Neural-network predictions for known or invented materials (not simulated directly).

Crystal, Space group, Method, VB1–VB2 splitting [eV]
ClRb₃Te, "Pm3̄m, cubic", ML-r2SCAN+rVV10, 0.00
Ba2TiTa2N6, C2/m, ML-r2SCAN meta-GGA, 0.06
Cs₅S₂Se₉TaZn₆, "Pmm2, orthorhombic", ML-r2SCAN+rVV10, 0.02
SrAlF5, Pbcm, ML-r2SCAN meta-GGA, 0.00
C2H18F6N8O2Si, P-1, ML-r2SCAN+rVV10, 0.03
AtFRa, "P4/nmm, tetragonal", ML-r2SCAN+rVV10, 0.00
CsNa2CaCdF7, P21/c, ML-r2SCAN meta-GGA, 0.00
CCaF, "C2/m, monoclinic", ML-r2SCAN meta-GGA, 0.70
Ba₃K₂O₁₀Si₃, "P1̄, triclinic", ML-r2SCAN meta-GGA, 0.01
C₂H₁₁As₂O₄P, "P2₁/c, monoclinic", ML-r2SCAN+rVV10, 0.00
Be₃O₄Po, "Aem2, orthorhombic", ML-r2SCAN meta-GGA, 0.93
CsI₈In₂Rb, "P3̄, trigonal", ML-r2SCAN+rVV10, 0.00